Surrogate-model predictions

surrogate r²SCAN+rVV10 run on Th (111) with a NiSi2 (111) overlayer finished: separation work = 3.03 J/m^2
surrogate r²SCAN+rVV10 run on Hf2Si (101) with a HfSiS (001) overlayer finished: separation work = 1.34 J/m^2